Surrogate-model predictions

- 2H-MoS2, nearest-neighbour pair of Mg at a site normally held by Mo and the C-on-Mo substitution: ML-HSE06 pair binding energy (C_Mo(-1) + Mg_Mo(-2) → C_Mo–Mg_Mo(-3)) 0.32 eV